| Formula | Space group | Theory | Bulk modulus [GPa] |
|---|---|---|---|
| Mo<sub>9</sub>Nb<sub>4</sub>N<sub>14</sub> | P6<sub>3</sub>/m, no. 176 | ML-r²SCAN | 321 |
| P28S5 | Pc | ML-r2SCAN+rVV10 | 25.5 |
| FeTh4N4 | I4/mmm | ML-r²SCAN | 167 |
| MoSbO5 | Cc | ML-r2SCAN+rVV10 | 101 |
| Zn<sub>5</sub>NiLa<sub>3</sub> | P-62m, no. 189 | ML-r²SCAN | 62 |
| Pd<sub>10</sub>Sn<sub>3</sub>Co<sub>5</sub>Zn<sub>2</sub>Y | P-62m, no. 189 | ML-r²SCAN | 149 |
| BiOHSe | P2<sub>1</sub>/m, no. 11 | ML-r²SCAN | 32.4 |
| barium hydroxybromide | Pnma, no. 62 | ML-r²SCAN | 27.1 |
| RhCrSe<sub>4</sub> | P2/m, no. 10 | ML-r2SCAN+rVV10 | 55 |
| TiCu<sub>2</sub>Cs<sub>2</sub>S<sub>4</sub> | P4<sub>2</sub>/mcm, no. 132 | ML-r2SCAN+rVV10 | 38.6 |
| Co2ZrGa | P3m1 | ML-r²SCAN | 144 |
| Al<sub>7</sub>VNa<sub>7</sub>Si<sub>8</sub> | P-6m2, no. 187 | ML-r²SCAN | 47.2 |
| Ta8Nb7B12C4 | Pmmm | ML-r²SCAN | 298 |
| Sc<sub>5</sub>CuCoLa | P4<sub>2</sub>/mnm, no. 136 | ML-r²SCAN | 62 |
| Ga<sub>2</sub>PrO<sub>4</sub> | I4<sub>1</sub>/a, no. 88 | ML-GGA-PBEsol | 131 |
| Ga<sub>9</sub>ScZr<sub>7</sub>Li<sub>14</sub>Sr | P-4m2, no. 115 | ML-r²SCAN | 58 |
| Ca<sub>2</sub>Te<sub>5</sub> | P2<sub>1</sub>2<sub>1</sub>2, no. 18 | ML-r2SCAN+rVV10 | 33.5 |
| YCu2Al | Fm-3m | ML-r²SCAN | 99 |
| TiNa<sub>2</sub>O<sub>3</sub> | C2/c, no. 15 | ML-r2SCAN+U | 75 |
| Nb<sub>3</sub>BeHfRb<sub>2</sub>O<sub>9</sub>F<sub>5</sub> | P2<sub>1</sub>3, no. 198 | ML-r²SCAN | 70 |
| Hf5AlSi4 | P4/m | ML-r²SCAN | 150 |
| aluminum niobate | Cmcm, no. 63 | ML-r²SCAN | 109 |
| Cs<sub>4</sub>P<sub>2</sub>Se<sub>6</sub>·4H<sub>2</sub>O | Pnnm, no. 58 | ML-r²SCAN | 14.5 |
| K<sub>5</sub>SeO<sub>2</sub> | Pbcm, no. 57 | ML-r²SCAN | 22.3 |